Within ML-DFT (r2SCAN), Ni4AuAl3 (space group P4/mmm, no. 123) is found to have a 700–1350 nm absorption cross section per volume of a sphere in water in the small-particle limit of 6.15 μm²/μm³. Within ML-r²SCAN+rVV10, KCeCuTe4 (space group P4/nmm, no. 129) is found to have a 700–1350 nm absorption cross section per volume of a sphere in water in the small-particle limit of 8.04 μm²/μm³. LuCu3 (space group Pmmn) was studied in ML-DFT (r2SCAN), where its 700–1350 nm absorption cross section per volume of a sphere in water in the small-particle limit equals 4.45 μm²/μm³. Within ML-DFT (r2SCAN), Pt6Sn2B (space group P-62m, no. 189) is found to have a 700–1350 nm absorption cross section per volume of a sphere in water in the small-particle limit of 3.97 μm²/μm³. Within ML-DFT (r2SCAN), La2Rh4AlSn3 (space group P-4m2, no. 115) is found to have a 700–1350 nm absorption cross section per volume of a sphere in water in the small-particle limit of 6.92 μm²/μm³. Within ML-DFT (r2SCAN), Y2Mg3As (space group Fmmm, no. 69) is found to have a 700–1350 nm absorption cross section per volume of a sphere in water in the small-particle limit of 6.44 μm²/μm³. Ba2SrLi3 (space group P4/mmm, no. 123) was studied in ML-DFT (r2SCAN), where its 700–1350 nm absorption cross section per volume of a sphere in water in the small-particle limit equals 11.3 μm²/μm³. AuPtNi3 (space group C2/m, no. 12) was studied in ML-DFT (r2SCAN), where its 700–1350 nm absorption cross section per volume of a sphere in water in the small-particle limit equals 3.26 μm²/μm³. LaNi4AlGa2 (space group R-3m) was studied in ML-DFT (r2SCAN), where its 700–1350 nm absorption cross section per volume of a sphere in water in the small-particle limit equals 4.76 μm²/μm³. Within ML-DFT (r2SCAN), Mg2Ga4Fe5Ni2Ir3 (space group P1, no. 1) is found to have a 700–1350 nm absorption cross section per volume of a sphere in water in the small-particle limit of 4.68 μm²/μm³. URu2GeN (space group Cmcm, no. 63) was studied in ML-DFT (r2SCAN), where its 700–1350 nm absorption cross section per volume of a sphere in water in the small-particle limit equals 4.23 μm²/μm³. Within ML-DFT (r2SCAN), Cu2TeF (space group Imma, no. 74) is found to have a 700–1350 nm absorption cross section per volume of a sphere in water in the small-particle limit of 9.0 μm²/μm³. Within ML-DFT (r2SCAN), GdN2 (space group I4/mmm) is found to have a 700–1350 nm absorption cross section per volume of a sphere in water in the small-particle limit of 4.78 μm²/μm³. La2Mo2C3 (space group C2/m, no. 12) was studied in ML-DFT (r2SCAN), where its 700–1350 nm absorption cross section per volume of a sphere in water in the small-particle limit equals 5.96 μm²/μm³. Within ML-DFT (r2SCAN), SrAl9PtRh (space group P31m) is found to have a 700–1350 nm absorption cross section per volume of a sphere in water in the small-particle limit of 5.22 μm²/μm³. UAg2 (space group C2/m, no. 12) was studied in ML-r²SCAN+rVV10, where its 700–1350 nm absorption cross section per volume of a sphere in water in the small-particle limit equals 4.58 μm²/μm³. BP2Ir2Pt4 (space group P63/mmc, no. 194) was studied in ML-DFT (r2SCAN), where its 700–1350 nm absorption cross section per volume of a sphere in water in the small-particle limit equals 4.96 μm²/μm³. Within ML-DFT (r2SCAN), BaSrLa2Au (space group P2/m) is found to have a 700–1350 nm absorption cross section per volume of a sphere in water in the small-particle limit of 6.37 μm²/μm³. Within ML-DFT (r2SCAN), Ba6Sr9Cu3Ru2Au5 (space group P21/m, no. 11) is found to have a 700–1350 nm absorption cross section per volume of a sphere in water in the small-particle limit of 7.67 μm²/μm³. BaCa2LaAl4In4 (space group I4/mmm) was studied in ML-DFT (r2SCAN), where its 700–1350 nm absorption cross section per volume of a sphere in water in the small-particle limit equals 4.32 μm²/μm³. Within ML-DFT (r2SCAN), CaY2Zn2 (space group P4/mbm) is found to have a 700–1350 nm absorption cross section per volume of a sphere in water in the small-particle limit of 5.63 μm²/μm³. Within ML-DFT (r2SCAN), Y2AsTe (space group I41/amd) is found to have a 700–1350 nm absorption cross section per volume of a sphere in water in the small-particle limit of 20.3 μm²/μm³. Y2GaSn (space group Amm2, no. 38) was studied in ML-DFT (r2SCAN), where its 700–1350 nm absorption cross section per volume of a sphere in water in the small-particle limit equals 7.42 μm²/μm³. La3Ni4Sb4 (space group Immm, no. 71) was studied in ML-DFT (r2SCAN), where its 700–1350 nm absorption cross section per volume of a sphere in water in the small-particle limit equals 6.31 μm²/μm³. Within ML-DFT (r2SCAN), HoRh2W2 (space group I4/mmm, no. 139) is found to have a 700–1350 nm absorption cross section per volume of a sphere in water in the small-particle limit of 4.58 μm²/μm³. Within ML-DFT (r2SCAN), CaLa2YNi (space group P4/mmm, no. 123) is found to have a 700–1350 nm absorption cross section per volume of a sphere in water in the small-particle limit of 6.05 μm²/μm³. Hf3Cr2Mn7 (space group R-3m, no. 166) was studied in ML-DFT (r2SCAN), where its 700–1350 nm absorption cross section per volume of a sphere in water in the small-particle limit equals 4.37 μm²/μm³. La2UCoNi4C3 (space group I41/amd, no. 141) was studied in ML-DFT (r2SCAN), where its 700–1350 nm absorption cross section per volume of a sphere in water in the small-particle limit equals 5.01 μm²/μm³. Within ML-DFT (r2SCAN), Y2Rh4Zn2B (space group I4/mmm, no. 139) is found to have a 700–1350 nm absorption cross section per volume of a sphere in water in the small-particle limit of 5.53 μm²/μm³. Fe5In2Sb (space group I4/mmm, no. 139) was studied in ML-DFT (r2SCAN), where its 700–1350 nm absorption cross section per volume of a sphere in water in the small-particle limit equals 4.98 μm²/μm³. MgRh8S16 (space group P-3m1) was studied in ML-r²SCAN+rVV10, where its 700–1350 nm absorption cross section per volume of a sphere in water in the small-particle limit equals 5.40 μm²/μm³. Within ML-DFT (r2SCAN), YTaSc4 (space group F-43m) is found to have a 700–1350 nm absorption cross section per volume of a sphere in water in the small-particle limit of 4.89 μm²/μm³.